None of the values below was calculated or measured; each is a machine-learned estimate of what the named method would yield. Some random noise has been added.

Entry for Bi on the O sublattice adjacent to substitutional Re on the Cu site in cuprite Cu2O: ML-HSE06 neutral-state binding energy = 1.3 eV.
For interstitial Hf as a nearest neighbour of one Ga atom in place of a host Si atom in 4H-SiC, ML-HSE06 gives the neutral-state binding energy as about 3.5 eV.
Checked the ML-HSE06 pair binding energy (energy of the isolated neutral defects minus that of the neutral pair) for the Zn-on-W substitution immediately neighbouring Mg at a site normally held by W in monolayer WS2 and got 1.4 eV.
The ML-HSE06 functional places the neutral complex binding energy for the Ag_i defect with interstitial Hf as its nearest neighbour in crystalline InGaZnO4, with Ga and Zn ordered in rows at -0.4 eV.
Here the defect-pair binding energy for the Co_i defect and Si substituting for Sn on neighbouring sites in rutile SnO2 (remark: all defects neutral) is given by ML-HSE06 as 1.1 eV.
In the case of the first-neighbour pair formed by the Li interstitial and one Be atom in place of a host Ga atom in GaAs (F-43m), the binding energy (neutral pair relative to its separate neutral parts, positive if bound) from ML-HSE06 is 1.8 eV.
